formula & space group & system & theory & remark & result \\
\hline
PdTe$_2$/single-layer ZrS$_2$ contact & - & - & ML-r²SCAN+rVV10 & - & unrelaxed work of adhesion 0.26 J m-2 \\
C$_2$CuGaSc$_6$ & Fm$\bar{3}$m & - & ML-r²SCAN & - & Drude plasma energy ħΩ_p 1.84 eV \\
a-SiCaO$_x$N$_y$ (Si:Ca = 75:25, O:N = 77:23) & - & - & ML-r²SCAN+rVV10 & a learned potential made the glass & mass density 2.68 g/cc \\
Ra3SrBi2O9 & P-3m1 & neutral Sr vacancy, Sr-rich & ML-r²SCAN & - & formation enthalpy 8.59 eV \\
AlN(0001)–PdGa$_5$ interface & - & - & ML-r²SCAN with HSE06 band edges & this method failed a lab check & n-type SBH 2.50 eV \\
Np$_2$S$_5$ & P4$_2$/nmc & (201) surface & ML-r²SCAN & - & E$_{vac}$ − E$_F$ 5.15 eV \\
GaY$_2$Zn$_2$ & P4/mmm & - & ML-r²SCAN & - & Drude plasma energy ħΩ_p 4.12 eV \\
Ba$_3$Na$_3$S$_2$Se$_4$ & I4cm & - & ML-r²SCAN+rVV10 & - & G 17.2 GPa \\
InPO$_4$(010)/Nd$_2$S$_3$(101) heterointerface, fit 2 & - & - & ML-r²SCAN+rVV10 with HSE06 band edges & 4f levels left out & valence band lineup (film measured from the substrate) -2.77 eV \\
Pr$_2$O$_2$Se(01$\bar{1}$1)/Rb$_2$PtC$_2$(11$\bar{2}$0) heterointerface, fit 2 & - & - & ML-r²SCAN+rVV10 with HSE06 band edges & 4f levels left out & valence band lineup (film measured from the substrate) -1.28 eV \\
Fe$_2$HfIr$_5$NiTi$_2$ & P4/mmm & - & ML-r²SCAN & - & G 109 GPa \\
RhBr₂Cl & No. 70 & - & ML-r²SCAN+U+rVV10 & - & K$_0$ 24.2 GPa \\
Mo$_{10}$Nb$_5$Pd$_6$Si$_6$V$_5$ & Cm & - & ML-r²SCAN & - & Drude plasma energy ħΩ_p 2.19 eV \\
VW/a-ZrO$_2$, interfacial oxygen 7 nm⁻² & - & - & ML-r²SCAN & a learned potential made the glass; this method failed a lab check & effective work function (EWF) 4.23 eV \\
BaAl(BO$_3$)F$_2$ (barium aluminum borate difluoride) & P$\bar{6}$2c & La$_\text{Ba}$ center & ML-HSE & further charges may be stable & E(0/+) - E$_{VBM}$ 7.41 eV \\
crystalline Mo/a-HfSiO$_4$, interfacial oxygen 7 nm⁻² & - & - & ML-r²SCAN & a learned potential made the glass & unrelaxed W$_{sep}$ 1.15 J m-2 \\